Neural-network predictions (not simulated directly):

## boron trioxide (B2O3) in Ia-3, no. 206, at 300 kelvin
ML-DFT-r2SCAN results
upper cut-off frequency enclosing 50% of the integrated spectral thermal conductivity κ(ω): 78.0 1/cm

## MgGa2Se4 in I-4, at 300 K
ML-r2SCAN+rVV10 results
upper cut-off frequency enclosing 50% of the integrated spectral thermal conductivity κ(ω): 39.2 1/cm

## Al2CS in I-42d, no. 122, at 300 kelvin
ML-DFT-r2SCAN results
upper cut-off frequency enclosing 50% of the integrated spectral thermal conductivity κ(ω): 130 1/cm

## La6Bi4O12Se3 in Fd-3m, no. 227, at 300 kelvin
ML-DFT-r2SCAN results
upper cut-off frequency enclosing 50% of the integrated spectral thermal conductivity κ(ω): 32.8 1/cm

## SrMgSe2 in Pnma, at 300 K
ML-r2SCAN+rVV10 results
upper cut-off frequency enclosing 50% of the integrated spectral thermal conductivity κ(ω): 52.1 1/cm

## RbTbZnTe3 in Cmcm, no. 63, at 300 kelvin
ML-r2SCAN+rVV10 results
upper cut-off frequency enclosing 50% of the integrated spectral thermal conductivity κ(ω): 31.8 1/cm

## SrMg2Ga2Te6 in I4/m, at 300 K
ML-DFT-r2SCAN results
upper cut-off frequency enclosing 50% of the integrated spectral thermal conductivity κ(ω): 25.1 1/cm

## Ba3Sb2As in P-62m, no. 189, at 300 kelvin
ML-r2SCAN+rVV10 results
upper cut-off frequency enclosing 50% of the integrated spectral thermal conductivity κ(ω): 33.6 1/cm

## Lu4N2Se3 in C2/m, no. 12, at 300 kelvin
ML-DFT-r2SCAN results
upper cut-off frequency enclosing 50% of the integrated spectral thermal conductivity κ(ω): 51.9 1/cm

## NiClF in Pmn2_1, no. 31, at 300 kelvin
ML-DFT-r2SCAN results
upper cut-off frequency enclosing 50% of the integrated spectral thermal conductivity κ(ω): 82.3 1/cm

## CuZnScO4 in P312, at 300 K
ML-DFT-r2SCAN results
upper cut-off frequency enclosing 50% of the integrated spectral thermal conductivity κ(ω): 60.9 1/cm

## MgRu2Te5 in P2_1/c, no. 14, at 300 kelvin
ML-r2SCAN+rVV10 results
upper cut-off frequency enclosing 50% of the integrated spectral thermal conductivity κ(ω): 48.1 1/cm

## Ba3SrB2Pd4C6O24 in P222, no. 16, at 300 kelvin
ML-DFT-r2SCAN results
upper cut-off frequency enclosing 50% of the integrated spectral thermal conductivity κ(ω): 39.8 1/cm

## NaGd14Mg8Ge7BO45 in Cc, no. 9, at 300 kelvin
ML-DFT-r2SCAN results
upper cut-off frequency enclosing 50% of the integrated spectral thermal conductivity κ(ω): 46.6 1/cm

## lanthanum fluorosulfide (LaSF) in P-6m2, no. 187, at 300 kelvin
ML-DFT-r2SCAN results
upper cut-off frequency enclosing 50% of the integrated spectral thermal conductivity κ(ω): 75.3 1/cm

## SrNi2(PO4)2·2H2O in C2/m, no. 12, at 300 kelvin
ML-r2SCAN+rVV10 results
upper cut-off frequency enclosing 50% of the integrated spectral thermal conductivity κ(ω): 63.8 1/cm

## Nd6Sb4O12Te3 in Fd-3m, no. 227, at 300 kelvin
ML-DFT-r2SCAN results
upper cut-off frequency enclosing 50% of the integrated spectral thermal conductivity κ(ω): 34.8 1/cm

## Ba6Te3Se2S in C2/m, no. 12, at 300 kelvin
ML-r2SCAN+rVV10 results
upper cut-off frequency enclosing 50% of the integrated spectral thermal conductivity κ(ω): 39.8 1/cm

## Mn3TeS2 in Fdd2, at 300 K
ML-r2SCAN+rVV10 results
upper cut-off frequency enclosing 50% of the integrated spectral thermal conductivity κ(ω): 29.5 1/cm

## SrHPO3·H2O in P2_1/c, no. 14, at 300 kelvin
ML-DFT-r2SCAN results
upper cut-off frequency enclosing 50% of the integrated spectral thermal conductivity κ(ω): 47.5 1/cm

## Sr2Nb2O7 in Ima2, at 300 K
ML-r2SCAN+U results
upper cut-off frequency enclosing 50% of the integrated spectral thermal conductivity κ(ω): 79.3 1/cm

## Ba2SrO2Br2 in C2/m, no. 12, at 300 kelvin
ML-r2SCAN+rVV10 results
upper cut-off frequency enclosing 50% of the integrated spectral thermal conductivity κ(ω): 42.2 1/cm

## Ra2Si3O8 in P21, at 300 K
ML-DFT-r2SCAN results
upper cut-off frequency enclosing 50% of the integrated spectral thermal conductivity κ(ω): 42.6 1/cm

## Bi9Si6O26 in P1, no. 1, at 300 kelvin
ML-DFT-r2SCAN results
upper cut-off frequency enclosing 50% of the integrated spectral thermal conductivity κ(ω): 31.4 1/cm